Surrogate-model predictions

At the ML-r2SCAN+rVV10 level, SrSnO<sub>3</sub>(001) (orthorhombic perovskite structure) with a Bi(0001) overlayer (remark: this method failed a lab check: a work of adhesion's change between two substrates) shows a work of separation of 0.58 J/m2.
At the ML-r2SCAN+rVV10 level, cubic antiperovskite Sr<sub>3</sub>BiN(110) with a tetragonal Ta<sub>5</sub>Si<sub>3</sub>(110) overlayer (remark: this method failed a lab check: work of separation) shows a work of separation of 1.86 J/m2.
According to ML-r2SCAN+rVV10, orthorhombic Y<sub>3</sub>TaO<sub>7</sub>(100) with a cubic CdF<sub>2</sub>(110) overlayer has a work of separation of 1.58 J/m2.
According to ML-r2SCAN+rVV10, NbC(110) (rock salt structure) with a CuAu(101) overlayer (remark: this method has passed no lab check, and failed one on pairs that react) has a work of separation of 3.29 J/m2.
At the ML-r2SCAN+rVV10 level, cubic ZnS(100) with a cementite-type Cr<sub>3</sub>C(011) overlayer (remark: this method failed a lab check: work of separation) shows a work of separation of 2.33 J/m2.
According to ML-r2SCAN+rVV10, hexagonal CaIn<sub>2</sub>P<sub>2</sub>(0001) with a tetragonal HfSiS(001) overlayer (remark: this method failed a lab check: work of separation) has a work of separation of 0.92 J/m2.
According to ML-r2SCAN+rVV10, cubic BP(111)A with a rhombohedral Y<sub>2</sub>C(0001) overlayer (remark: this method failed a lab check: work of separation) has a work of separation of 3.04 J/m2.
According to ML-r2SCAN+rVV10, YTaO<sub>4</sub>(−111) (M′-fergusonite structure) with a Zn(0001) overlayer (remark: this method failed a lab check: a work of adhesion's change between two substrates) has a work of separation of 0.47 J/m2.
According to ML-r2SCAN+rVV10, orthorhombic InBr(010) with a hexagonal Ti<sub>2</sub>GaC(10-10) overlayer (remark: this method failed a lab check: work of separation) has a work of separation of 0.96 J/m2.
According to ML-r2SCAN+rVV10, Be(0001) on V2O5(001) (shcherbinaite structure) (remark: this method failed a lab check: a work of adhesion's change between two substrates) has a work of separation of 2.01 J/m2.
According to ML-r2SCAN+rVV10, B1 MgO(100) with a cubic Mg<sub>2</sub>Sn(110) overlayer has a work of separation of 0.44 J/m2.
According to ML-r2SCAN+rVV10, I4/m Ti4O5(100) on I41/amd ScVO4(100) (remark: this method failed a lab check: work of separation) has a work of separation of 2.14 J/m2.
According to ML-r2SCAN+rVV10, C54 RuAl<sub>2</sub>(001) with a cubic SrHg(111) overlayer (remark: this method failed a lab check: work of separation) has a work of separation of 1.93 J/m2.
At the ML-r2SCAN+rVV10 level, tetragonal K<sub>2</sub>PdCl<sub>4</sub>(201) with a tetragonal ZrS(001) overlayer (remark: this method failed a lab check: work of separation) shows a work of separation of 0.46 J/m2.
According to ML-r2SCAN+rVV10, Cmcm ScGe(010) on Fm-3m LaMg3(110) has a work of separation of 1.54 J/m2.
According to ML-r2SCAN+rVV10, Pmmn Cu3Al(001) on Cmcm Zr3AlN(021) has a work of separation of 3.36 J/m2.
At the ML-r2SCAN+rVV10 level, cubic MgSe<sub>2</sub>(110) with a rutile-type IrO<sub>2</sub>(110) overlayer (remark: this method failed a lab check: work of separation) shows a work of separation of 2.53 J/m2.
According to ML-r2SCAN+rVV10, orthorhombic NiGe(011) with an antifluorite Rh<sub>2</sub>P(100) overlayer has a work of separation of 3.98 J/m2.
According to ML-r2SCAN+rVV10, tetragonal Mo<sub>5</sub>Si<sub>3</sub>(110) with a hexagonal MgB<sub>2</sub>(10-10) overlayer has a work of separation of 4.48 J/m2.
At the ML-r2SCAN+rVV10 level, B3 AlSb(110) with an orthorhombic BaCeO<sub>3</sub>(001) overlayer shows a work of separation of 1.61 J/m2.
At the ML-r2SCAN+rVV10 level, NiSi(210) (MnP structure) with a Nb(110) overlayer (remark: this method has passed no lab check, and failed one on pairs that react) shows a work of separation of 3.71 J/m2.
At the ML-r2SCAN+rVV10 level, rhombohedral NaInS<sub>2</sub>(10-14) with a 3C-Ag(111) overlayer (remark: this method failed a lab check: work of separation) shows a work of separation of 0.7 J/m2.
According to ML-r2SCAN+rVV10, R-3m Ba2NF(10-14) on P-4m2 AlInAs2(100) [zincblende (110)] has a work of separation of 0.92 J/m2.
At the ML-r2SCAN+rVV10 level, N-terminated TaN(0001) (tungsten carbide structure) with a Pt<sub>3</sub>Sn(111) overlayer (remark: this method has passed no lab check, and failed one on pairs that react) shows a work of separation of 2.09 J/m2.